Estimates only: a machine-learned model predicted what each named method would give, and no value below is a calculation or measurement. Some random noise has been added.

The estimated HSE06 data give the pair dissociation energy (energy needed to split the neutral pair into isolated neutral defects) for substitutional Re on the Ge site adjacent to interstitial Na in Ge (Fd-3m) as about 1.1 eV.
The capture energy (drop in energy on adding one neutral interstitial to the neutral cluster) obtained with estimated HSE06 for Ta at an interstitial site attached to the AlV complex in silicon is 2.6 eV.
System: an extra Zr atom between lattice sites adjacent to the Al-on-Ge substitution in Ge (Fd-3m) (remark: all defects neutral); functional: estimated HSE06; binding energy: 1.57 eV.
At the estimated HSE06 level, the complex binding energy (sum of the two neutral formation energies minus that of the neutral pair) for an extra Zn atom between lattice sites next to a single Se atom replacing Ge in Ge is about 1.6 eV.
For a single Hf interstitial and an interstitial Pt atom on neighbouring sites in Ge, the complex binding energy (sum of the two neutral formation energies minus that of the neutral pair) at the estimated HSE06 level of theory is 1.1 eV.
Applied to Co at an interstitial site attached to a vacancy whose nearest neighbours include one N in germanium, estimated HSE06 gives the sequential binding energy (energy with which the preformed neutral cluster holds one further neutral interstitial) as about 3.51 eV.
Next is the nearest-neighbour pair of the B interstitial and one Nb atom in an interstitial position in Si, where estimated HSE06 puts the binding energy (cost of moving the two defects far apart, all species neutral) at 1.78 eV.
Q: What is the estimated HSE06 pairing energy (isolated neutral defects minus neutral pair, positive if bound) for the H_i defect and the Sc_i defect in adjacent positions in the SiGe, ordered as zinc blende (the real alloy is random) lattice? A: 1.6 eV.
Next is Sr on the Ge sublattice adjacent to an interstitial Co atom in Ge, where estimated HSE06 puts the binding energy (separated minus paired, all defects neutral) at 2.0 eV.
The short answer is that the estimated HSE06 binding energy for an extra S atom between lattice sites next to Ga on the Ge sublattice in germanium (remark: all defects neutral) is 0.37 eV.
The binding energy (drop in energy from two distant neutral defects to one neutral pair) for the 1NN complex of a vacancy on the Ge sublattice with a single Au atom replacing Ge in germanium, according to estimated HSE06, is 0.9 eV.
For a complex of one W atom in an interstitial position and substitutional Al on the Ge site at nearest-neighbour separation in SiGe, ordered as zinc blende (the real alloy is random), the estimated HSE06 neutral-pair binding energy (positive when the pair is more stable than its separate neutral parts) is 1.35 eV.
With exchange and correlation described by estimated HSE06, the pair dissociation energy (energy needed to split the neutral pair into isolated neutral defects) for Ge (Fd-3m) with Zr on the Ge sublattice sitting right next to an extra Zr atom between lattice sites is about 1.9 eV.
Estimated HSE06 | a single F interstitial paired with Hf at a site normally held by Si at nearest-neighbour distance in Si | association energy (energy released on pairing, with all species neutral) | about 1.0 eV
As for one Co atom in an interstitial position as a nearest neighbour of interstitial Nb in SiGe, ordered as zinc blende (the real alloy is random), the defect-pair binding energy (all species neutral, positive for attraction) with estimated HSE06 comes out at 0.99 eV.
Method: estimated HSE06; property: neutral-interstitial binding energy; structure: the defect in germanium made by adding the Cu_i defect to a cluster of three Se substituted next to a vacancy; value: 2.07 eV.
